A machine-learned model estimated all of the following values to approximate the stated functional; they are not calculations or measurements. Some random noise has been added.

With estimated r2SCAN, the segregation energy per atom (most stable interface position minus a position inside the semiconductor) for the MoSi2 (MoSi2 type)/Ge(111) heterointerface hosting Be on the Ge sublattice (remark: an idealized interface) is -0.3 eV.
System: the Cu interstitial in the interfacial region of Ag/SiGe(001) (remark: an idealized interface); functional: estimated r2SCAN; minimum segregation energy (interface minus semiconductor interior, at the most favourable site): -1.4 eV.
According to estimated r2SCAN, the bulk-to-interface transfer energy (dopant energy at the best interface site minus that in the semiconductor) for the F_i defect in the interfacial region of VIr/SiGe(001) (remark: an idealized interface) equals about -0.5 eV.
Density functional theory with estimated r2SCAN puts the segregation energy (dopant energy at the best interface site minus that inside the semiconductor) for N on a host lattice site at the interface of Si(110) with an overlayer of NiAl (remark: an idealized interface) at -2.06 eV.
With the estimated r2SCAN functional, the segregation energy per dopant atom for Zn at an interstitial site placed at the NbS-on-Si(001) interface (remark: an idealized interface) works out to about -1.8 eV.
The short answer is that the estimated r2SCAN segregation energy (dopant energy at the best interface site minus that inside the semiconductor) for substitutional B at an interface site in the Nb3Ge (A15)/Si(111) stack (remark: an idealized interface) is -1.0 eV.
Within estimated r2SCAN, the solute segregation energy (energy with the dopant at its preferred interface site less that with it in the semiconductor) for a single Be atom replacing Si where Be meets SiGe(001) (remark: an idealized interface) comes to about -0.9 eV.
Entry for an interface between TiGe2 and Si(111) containing one Ti atom in an interstitial position (remark: an idealized interface): estimated r2SCAN energy of segregation (dopant at the optimal interface site minus dopant in the semiconductor) = about -1.1 eV.
Estimated segregation energy (energy change on moving the dopant from inside the semiconductor to its most stable interface site) for the B-on-Si substitution at the W/Si(111) interface (remark: an idealized interface) (estimated r2SCAN): about -0.3 eV.
Within estimated r2SCAN, the dopant segregation energy (positive if the dopant prefers the semiconductor interior to every interface site) for a single W interstitial at the buried interface of Rh-covered Ge(001) (remark: an idealized interface) comes to -3.5 eV.
For a single F interstitial at the SiGe(110) face beneath a layer of Zr5Ge3 (Mn5Si3 type) (remark: an idealized interface), estimated r2SCAN gives the solute segregation energy (energy with the dopant at its preferred interface site less that with it in the semiconductor) as -1.06 eV.
The table lists the estimated r2SCAN segregation energy for the Fe_i defect at the junction of Na (bcc) and Si(001) (remark: an idealized interface) as -1.4 eV.
